Crystal & Symmetry & System & Theory & Remark & Transition level above valence band (+1/0) [eV] \\
\hline
MgBeSi2P4 & I-4 & P vacancy & ML-HSE06 hybrid DFT & further charges may be stable & 1.04 \\